# Predictions of a model fitted to DFT for possibly hypothetical materials

the tetragonal Rb2HfMg2GeN6(1 0 2) surface (I-42m) was studied in ML-r²SCAN+rVV10, where its ionization potential (IP) equals 2.80 eV.

tetragonal Co9Ni27Rh13 (I4mm) was studied in ML-r2SCAN, where its formation energy per atom equals 0.02 eV/atom.

Within ML-r2SCAN, trigonal Ta2CuAuGa2 (P3m1) is found to have a modulus of rigidity of 84 GPa.

the BaHfxTi1−xO3 (x = 0.5)/LaScO3 interface, coherently strained to (001)-oriented KNbO3 was studied in an ML model of a dielectric-dependent hybrid + spin-orbit coupling (remark: this method failed a lab check), where its VBO (BaHf0.5Ti0.5O3 relative to LaScO3) equals -0.13 eV.